Estimates only: a machine-learned model predicted what each named method would give, and no value below is a calculation or measurement. Some random noise has been added.

The surrogate HSE06 prediction for the complex binding energy (sum of the two neutral formation energies minus that of the neutral pair) of a single Ag atom replacing Mo and Mg substituting for Mo side by side in monolayer MoS2 is about 1.12 eV.
In surrogate r2SCAN, the relaxed adhesion energy (work per area to split the interface, minimized over which surface keeps the impurity) associated with the Au(111)/B-type pentoxide-type Nb2O5(111) boundary decorated with a sheet density of 7.9e14 Cl atoms per cm² (remark: not checked against measurements) is 0.1 J/m².
The neutral-pair binding energy obtained with surrogate HSE06 for one Li atom in place of a host Si atom directly beside O at a site normally held by Ge in SiGe, ordered as zinc blende (the real alloy is random) is 2.7 eV.
With exchange and correlation described by surrogate r2SCAN, the dopant segregation energy for Nb at an interstitial site at the Si(111) face beneath a layer of ScNiSi (relaxed from COD 1523283) (remark: an idealized interface) is -0.52 eV.
The surrogate r2SCAN value of the relaxed work of separation (impurity left on the energetically preferred surface) for Ir(111) in contact with SrO(110) (rock salt structure) across an interface containing N impurities at 1.4e15 cm⁻² (remark: not checked against measurements) is about 0.0 J/m2.
Evaluating the relaxed separation work for an overlayer of In(101) on Mn5Si3-type Ti5Si3(10-10) with 14.1 atoms/nm² of H at the buried interface (remark: not checked against measurements) with surrogate r2SCAN gives 0.4 J/m2.
What does surrogate HSE06 give for the total association energy (energy released when the vacancy and all dopants come together, all species neutral) of the C2N2V cluster in silicon? 6.3 eV.
The entry for C at a site normally held by Ti and vanadium occupying one Ti site side by side in TiO2 (I41/amd) records the surrogate HSE06 pair binding energy (energy of the isolated neutral defects minus that of the neutral pair) as about 1.0 eV.
For the complex binding energy (sum of the two neutral formation energies minus that of the neutral pair) of the Ag_i defect directly beside substitutional La on the Ga site in β-Ga2O3, surrogate HSE06 yields 0.73 eV.
For the binding energy (neutral pair relative to its separate neutral parts, positive if bound) of In substituting for Ge and Ru at an interstitial site in adjacent positions in the SiGe (F-43m) lattice, surrogate HSE06 yields about 1.1 eV.
Next is an interface holding 6.9 Al atoms per square nanometre between In(101) and scheelite-type BaWO4(001) (remark: not checked against measurements), where surrogate r2SCAN puts the relaxed interfacial work of separation at about 0.6 J/m2.
Next is the As monovacancy and Co at a site normally held by Al side by side in zinc-blende AlAs (remark: all defects neutral), where surrogate HSE06 puts the pair binding energy at 1.02 eV.
The surrogate HSE06 data give the total complex binding energy (summed formation energies of the neutral constituents minus that of the neutral cluster) for a single P3V defect in Si (Fd-3m) as 4.93 eV.
Question: For a film of Ag(001) on TeO2(101) (paratellurite structure) with H at a dose of 4.6e14 cm^-2 at the interface (remark: not checked against measurements), what is the relaxed work of separation (cost per unit area of detaching the film, with the impurity on the more favourable face) in surrogate r2SCAN? Answer: 0.4 J/m².
In the surrogate r2SCAN description of Sr on Si(001) with one Cu atom in an interstitial position at the interface (remark: an idealized interface), the bulk-to-interface transfer energy (dopant energy at the best interface site minus that in the semiconductor) is about -1.0 eV.
For Ru on the Ge sublattice immediately neighbouring interstitial S in SiGe (F-43m) (remark: all defects neutral), the pairwise binding energy expected from surrogate HSE06 is about 1.1 eV.
In the case of the Ti_La substitutional defect in the first coordination shell of Si on the La sublattice in La2O3 (P-3m1), the neutral-pair binding energy (positive when the pair is more stable than its separate neutral parts) from surrogate HSE06 is -0.2 eV.
With exchange and correlation described by surrogate r2SCAN+rVV10, the interfacial work of separation (both surfaces relaxed, impurity retained by the one that binds it more strongly) for the In(101)/VSi-ended V3Si(001) (A15 structure) boundary decorated with 1.3e15 Cl atoms per square centimetre (remark: this method has passed no lab check, and failed one on pairs that react) is 1.3 J/m2.
